formula; symmetry; case; theory; remark; result
N15 Nb4 S4 Ti13; P-3m1, no. 164; -; ML-DFT (PBEsol); -; predicted E_g 0.0 eV
B1 O9 V3; Pmc21, no. 26; -; ML-r2SCAN meta-GGA; -; ion-clamped dielectric constant 4.1
C6H4Br2; P21/c; -; ML-r2SCAN+rVV10; -; shear modulus G 5 GPa
Mg1 Te5 Zn4; P3m1, no. 156; -; ML-r2SCAN meta-GGA; -; average LTC at 300 K excluding isotope scattering, from r2SCAN Boltzmann transport calculations 11 W/m-K
amorphous Si47Ta22Al19Y12 oxide; -; -; ML-r2SCAN meta-GGA; a learned potential made the glass; low-frequency dielectric constant 8
Al1 Nb3 O9; C2/c, no. 15; -; ML-r2SCAN meta-GGA; -; formation enthalpy -2.9 eV atom⁻¹
K2Fe3V2O8(OH)2; Ima2; -; ML-r2SCAN+U and HSE06; -; static dielectric constant 11
Y4Ga2O9; Pbcn; -; ML-HSE06 hybrid DFT; -; predicted E_g 5.4 eV
Co2 Ho2 Sn1; Cmmm, no. 65; (112) surface plane; ML-RPBE; -; RPBE-calculated nitrogen adsorption energy ΔE_N* -0.8 eV
Na5SiP3; P21/c; -; ML-r2SCAN+rVV10; -; effective mass of electrons 1.1 m0
amorphous Ga56As25Te19 (at.%); -; -; ML-r2SCAN+rVV10; a learned potential made the glass; ΔE_f -0.1 eV atom⁻¹
Cl6 Rb2 Th1; P-3m1, no. 164; -; ML-r2SCAN+rVV10; -; compression modulus 18 GPa
Cu4 Mg1 P3; P4/mmm, no. 123; (201) surface plane; ML-r2SCAN meta-GGA; -; WF 4.7 eV
crystalline W3ReN4–a-ZrO2 interface; -; -; ML-r2SCAN meta-GGA; "a learned potential made the glass; this method failed a lab check"; EWF 4.5 eV
K3PrH22CCl3O10; P4/mmm, no. 123; -; ML-r2SCAN meta-GGA; -; ion-clamped dielectric constant 2.3
ZrTaS4 in bilayer form; -; -; ML-r2SCAN+rVV10; this method failed a lab check; separation energy per unit area 0.32 J m⁻²
As1 La5 Sn3; P63/mcm, no. 193; (10-12) surface plane; ML-r2SCAN meta-GGA; -; WF 2.9 eV
Zn2AlO2N; Cmc21; Cr on Zn's site; ML-DD-RSH-CAM; further charges may be stable; trap level E_t − E_v (0/1-) 4.3 eV
Ga5 Li1 Si2 Te4; I-42d, no. 122; (001) surface plane, from the bulk band edges; ML-r2SCAN+rVV10; -; VBM depth below vacuum 4.3 eV
orthorhombic antimony selenide (101) on top of orthorhombic strontium hydride (001); -; -; ML-r2SCAN+rVV10 with HSE06 band edges; -; valence band discontinuity ΔE_v (positive if higher in Sb2Se3) 0.5 eV
Ba1 Mg4 Si8 Sr3 Zn8; P-3m1, no. 164; -; ML-r2SCAN meta-GGA; -; compression modulus 61 GPa
CsIr4GaAl2Si; P4/nmm; -; ML-HSE06 hybrid DFT; -; predicted E_g 0.0 eV
amorphous As26Se71S3 (at.%); -; -; ML-r2SCAN meta-GGA; a learned potential made the glass; low-frequency dielectric constant 10
Fm-3m CeO2(110) on Cmc21 Sr2Nb2O7(010); -; -; ML-r2SCAN+rVV10 with HSE06 band edges; -; valence band discontinuity ΔE_v (positive if higher in CeO2) 0.7 eV
Cd2 Fe1 I6; C2/m, no. 12; -; ML-r2SCAN+U+rVV10; -; formation enthalpy -0.6 eV atom⁻¹
Mg5 Mo4 O15; R-3m, no. 166; -; ML-r2SCAN+rVV10; -; predicted E_g 0.7 eV
monolayer GaSe on Cd(10-10); -; -; ML-r2SCAN+rVV10; -; work of separation without relaxation 0.3 J m⁻²
V(110) on B-ended AlB2(0001) (aluminium diboride structure); -; -; ML-r2SCAN+rVV10; this method failed a lab check; interface separation energy 5.8 J m⁻²
In3 Sc5; Cmmm, no. 65; (110) surface plane; ML-RPBE; -; RPBE-calculated hydrogen adsorption energy ΔE_H* -0.9 eV
NiB on GaP(110); -; -; ML-r2SCAN with HSE06 band edges; this method failed a lab check; electron injection barrier 1.2 eV
Pbam Y4C5(100) on P-3m1 Pr2O3(0001); -; -; ML-r2SCAN+rVV10; this method failed a lab check; work of separation per unit area 1.2 J m⁻²
bilayer SnPHO3; -; -; ML-r2SCAN+rVV10; this method failed a lab check; separation energy per unit area 0.32 J m⁻²